Rh12IrGe3 (C2/c) | ML-r²SCAN | ρ·λ: 14.5 ×10⁻¹⁶ Ω m²
TiMnAl(001) slab (Pnma, orthorhombic) | ML-r²SCAN | average surface stress (fxx + fyy)/2 (positive in tension): 1.00 N/m
In0.25Al0.75As0.375P0.625/ZnTe on In0.125Ga0.875As(001) | ML-HSE06 with spin–orbit coupling | estimated band gap Eg of ZnTe: 1.60 eV
Dy3Y2Bi4I2O12F (P4/mmm, tetragonal) | ML-HSE06 | RI: 2.24
spinel magnesium orthosilicate, at 300 K | ML-r²SCAN | four-phonon percentage of the total scattering rate of heat-carrying phonons: 2.90
K2TlBi (Pbcm, orthorhombic) | ML-r2SCAN+rVV10 | ωp,max: 1.28 eV
Al3Sc(111) bonded to Ta-terminated TaB2(0001) | ML-r2SCAN+rVV10 (remark: this method failed a lab check) | contact angle: 0 °
Hf3Ni20P6 (Fm-3m) | ML-r²SCAN | cohesive energy (E_coh): 5.17 eV atom⁻¹